amorphous Y0.56B0.44O1.5 by ML-r2SCAN+rVV10 (remark: a learned potential made the glass) => mean nearest-neighbour bond distance 2.07 Å
amorphous Hf0.56Si0.23Ti0.21O2 by ML-r2SCAN+rVV10 (remark: a learned potential made the glass) => mean nearest-neighbour bond distance 1.99 Å
amorphous Zr0.79Nb0.12Mg0.09O1.97 by ML-r2SCAN+rVV10 (remark: a learned potential made the glass) => mean nearest-neighbour bond distance 2.11 Å
amorphous Ag-Te-S-Se (30 at.% Te, 20 at.% S and 10 at.% Se, balance Ag) by ML-r2SCAN+rVV10 (remark: a learned potential made the glass) => mean nearest-neighbour bond distance 2.73 Å
amorphous Ta0.6Y0.32Si0.08O2.14 by ML-r2SCAN+rVV10 (remark: a learned potential made the glass) => mean nearest-neighbour bond distance 2.08 Å
amorphous Se0.74Sb0.18Te0.08 by ML-r2SCAN+rVV10 (remark: a learned potential made the glass) => mean nearest-neighbour bond distance 2.55 Å
amorphous Ga0.53H0.26Zr0.17O0.04 (2.405 g/cm3) by ML-r2SCAN+rVV10 (remark: a learned potential made the glass) => mean nearest-neighbour bond distance 2.27 Å
amorphous tin boron oxynitride (B/(Sn+B) = 0.19, N/(N+O) = 0.83) by ML-r2SCAN+rVV10 (remark: a learned potential made the glass) => mean nearest-neighbour bond distance 2.15 Å